In place of calculations or measurements, all entries below give a machine-learned model's estimate of what the named method would yield. Some random noise has been added.

Evaluating the cluster binding energy (isolated neutral vacancy and dopants minus the neutral cluster) for a vacant site bordered by two Te and one Bi in substitutional positions in elemental silicon-I with surrogate HSE gives 7.42 eV.
In surrogate r²SCAN, the solute segregation energy (energy with the dopant at its preferred interface site less that with it in the semiconductor) associated with interstitial tantalum placed at the ScGe-on-Ge (001) interface (remark: an idealized interface) is -1.9 eV.
As for the Ni-Si pair (Ni_i–Si_S) in molybdenite (molybdenum(IV) sulfide) (P63/mmc, no. 194), the pair binding energy for neutral defects (positive means attraction) with surrogate HSE comes out at about 2.01 eV.
[surrogate HSE] The binding energy Eb for neutral pair from neutral constituents (> 0 is attractive) for the molybdenum–carbon complex (Mo_i–C_O) in sinoite (Si2N2O) is 5.8 eV.
Using surrogate HSE, we find that the binding energy Eb for neutral defects (isolated defects minus complex) for F on O's site next to Se on O's site in rutile SnO2 (P42/mnm) is about -0.3 eV.
Turning to pseudobrookite-type Ta3N5 (110) covered first with an amount of sulfur equivalent to 0.41 ML and then with Cu (001) (remark: not checked against measurements), the surrogate r²SCAN relaxed work of adhesion amounts to 0.2 J m-2.
The table lists the surrogate r²SCAN dopant segregation energy (positive if the dopant prefers the semiconductor interior to every interface site) for an interstitial vanadium atom at the plane of contact between Zr5Te4 (relaxed from COD 8101423) and Si (110) (remark: an idealized interface) as -2.67 eV.
System: Pt on Ti's site next to Te on O's site in rutile TiO2 (P42/mnm); functional: surrogate HSE; binding energy (positive if they attract) (between neutral defects): 2.1 eV.
According to surrogate HSE, the pair binding energy (energy cost of separating the pair) for neutral defects for substitutional Mg next to substitutional Ru in diamond-cubic Ge equals 1.0 eV.
Our surrogate r²SCAN estimate of the relaxed work of separation (impurity left on the energetically preferred surface) for the interface between Ir (001) and Fe2P-type Pd2Si (0001) containing 1.2e15 atoms/cm² of carbon (remark: not checked against measurements) is 1.89 J m-2.
For the relaxed film-substrate work of separation of Cu (111) deposited over 12.5 atoms/nm² of fluorine on rhombohedral trifluoride-type AlF3 (01-12) (remark: not checked against measurements), surrogate r²SCAN yields 0.5 J m-2.
Next is the Te–N complex (Te_O–Nᵢ) in monoclinic zirconia, where surrogate HSE puts the complex binding energy for neutral pair from neutral constituents (positive if bound) at about 2.52 eV.
Using surrogate HSE, we find that the association energy (positive = bound) for neutral defects for Ca on Ti's site next to Cu on Ti's site in tetragonal SrTiO3 (I4/mcm) is about -0.34 eV.
Method: surrogate HSE; property: Eb (isolated defects minus complex) for neutral pair from neutral constituents; structure: Hf on Ge's site next to interstitial S in diamond-cubic Ge (Fd-3m); value: 2.0 eV.
